Machine-learning estimates, not calculations

{"compound": "m-HfO2", "system": "B substituting for Hf and F on the O sublattice side by side", "method": "ML-HSE06", "binding energy (positive if they attract) (B_Hf(-1) + F_O(+1) → B_Hf–F_O(0)) [eV]": 0.89}